Estimates, from a fitted model

Columns: ML-estimated band gap energy [electron volts]; ML-estimated formation enthalpy [eV/at.]
Al0.43Ga0.57As: 1.97 -0.51
Lu$_{0.53}$Tb$_{0.47}$VO$_{4}$ (lutetium terbium vanadium oxide): 3.57 -3.15
LiAgHgGeS$_{4}$: 2.07 -0.55
Nd$_{0.0159}$Y$_{0.7801}$Sc$_{0.199}$Eu$_{0.005}$AsO$_{4}$: 5.52 -2.70
Ag$_{2}$SiSe$_{3}$: 1.86 -0.34
V$_{3}$Fe$_{2}$NO$_{12}$: 1.87 -1.92
In(LiTe)$_{3}$: 2.07 -0.86
Ga$_{0.9}$In$_{0.1}$As (gallium indium arsenide) (#216): 1.26 -0.39
TiFePb$_{2}$O$_{6}$ (titanium iron lead oxide): 2.29 -1.97
Pd$_{3}$VO$_{5}$F: 1.49 -1.36
PbBi0.4Sn1.6Te4: 0.23 -0.32
HoV$_{2}$BiO$_{8}$ (holmium vanadium bismuth oxide): 2.64 -2.55
BaGd$_{2}$PdS$_{5}$ (barium gadolinium palladium sulfide): 1.47 -1.94
Sr$_{3}$AlGeB$_{4}$H$_{17}$: 3.90 -0.38
Sn$_{0.85}$B$_{0.15}$O$_{2}$: 3.87 -2.02
Ge$_{0.33}$Sn$_{0.67}$B$_{2}$Te$_{4}$: 0.90 -0.05
MgLi$_{2}$GeSe$_{4}$: 2.34 -1.05
SbIO: 2.27 -0.93
Ni$_{4}$SeS$_{3}$: 0.12 -0.47
CaH$_{4}$Br$_{2}$O$_{2}$: 6.12 -1.52
Ge$_{0.01}$Ti$_{0.99}$Se$_{2}$: 0.06 -1.21
Na2Hg(GeS3)2: 2.69 -0.69
Bi$_{2}$W$_{4}$O$_{15}$ (bismuth tungsten oxide): 2.96 -1.95
Nd$_{3}$Ta$_{3}$Cu$_{2}$O$_{14}$ (neodymium tantalum copper oxide): 2.17 -3.01
Si$_{0.1}$Ge$_{0.9}$Te: 0.69 -0.20
Mg$_{0.1}$Ca$_{0.9}$Se (magnesium calcium selenide): 3.91 -2.22
AgRbSnS$_{3}$ (silver rubidium tin sulfide): 2.19 -0.73
KScS$_{1.92}$Se$_{0.08}$: 3.04 -2.03
Cs$_{1.6}$Rb$_{0.4}$NaFeCl$_{6}$: 2.23 -1.83
Nb$_{0.5}$Hf$_{0.32}$N$_{0.68}$O$_{1.5}$: 2.65 -2.39
ZnTbTl$_{3}$Se$_{6}$Pt: 1.00 -0.76
Cu$_{0.05}$Zn$_{0.95}$PS$_{3}$: 2.81 -0.57